Surrogate-model predictions

[surrogate HSE06] 3C-CSi, P diffusing interstitially, charge state +1: migration barrier = 1.88 eV